Learned estimates of DFT results (not first-principles results)

ML-r2SCAN+rVV10 predicts that a-Ge<sub>45</sub>Sb<sub>13</sub>Se<sub>27</sub>Te<sub>15</sub> (remark: a learned potential made the glass) has a mass per unit volume of 5.23 g/cm^3.